Rough figures, taken from calculations and perturbed at random

Oxygen in place of one nitrogen atom next to zinc in place of one gallium atom in wurtzite GaN (P63mc) was studied in approximate HSE06, where its binding energy for E_F pinned at mid-gap equals 0.99 eV.
Within approximate HSE06, interstitial H in bulk 2H-WSe2 is found to have a transition level above valence band (+1/0) of 0.55 eV.
S substituting for N directly beside a vacant N site in wurtzite AlN was studied in approximate HSE06 (remark: S_N–v_N(+4) may not be converged), where its transition level above valence band (+4/+3) equals -0.18 eV.
The Al_Zn substitutional defect and Sn occupying one In site on neighbouring sites in crystalline InGaZnO4, with Ga and Zn ordered in rows was studied in approximate HSE06, where its E_B (neutral) equals -0.46 eV.